Formula	Space group	Functional	States at Fermi level [per eV per atom]
YHf2N3	P-3m1, trigonal	ML-r²SCAN	0.233
MgAg2Al5	Pbam, orthorhombic	ML-r²SCAN	0.325
YCu4P2	P4_2/mnm, tetragonal	ML-r²SCAN	0.243
TiW8	I4/mmm	ML-r²SCAN	0.358
TiNi2B4	Immm, orthorhombic	ML-r²SCAN	0.380
La2ZrN2	R-3m, rhombohedral	ML-r²SCAN	0.488
Y4Ga2SiTe5	P-3m1, trigonal	ML-r²SCAN+rVV10	0.160
YGe4In15	P4/mmm	ML-r²SCAN	0.451
Ni3Co5	P4/n, tetragonal	ML-r²SCAN	0.85
Sc3Ga12Ni5Au3	Im-3, cubic	ML-r²SCAN	0.346
Y2Rh12Ge7	Amm2, orthorhombic	ML-r²SCAN	0.432
Ca4Co5AuN5	P-1	ML-r²SCAN	0.187
Mg2Pd5Al	Pbam, orthorhombic	ML-r²SCAN	0.219
Co12PdCu2	C2/m, monoclinic	ML-r²SCAN	0.71
La2NiCuSn4	Amm2, orthorhombic	ML-r²SCAN	0.333
In2Cu5Be2Al3	Pmmn, orthorhombic	ML-r²SCAN	0.218
Yb5Ni2As	I4/mcm	ML-r²SCAN	1.09
Ca4Pt4Si3	C2/c, monoclinic	ML-r²SCAN	0.289
Nb4Rh5V	P-1, triclinic	ML-r²SCAN	0.73
Y2AlS	Cmcm, orthorhombic	ML-r²SCAN	0.487
Sc7Ir6	P4/mmm, tetragonal	ML-r²SCAN	0.301
Nb7Ta8RuBe16	P-1, triclinic	ML-r²SCAN	0.567
Nb6ZnIn	P4/mmm	ML-r²SCAN	1.00
Ba6Ag5	Immm	ML-revTPSS	1.04